Crystal	Space group	Functional	Universal anisotropy
SrPtSn2Si	I4mm	ML-r²SCAN	0.062
orthorhombic La₃InGaSn₂	Imm2	ML-r²SCAN	0.54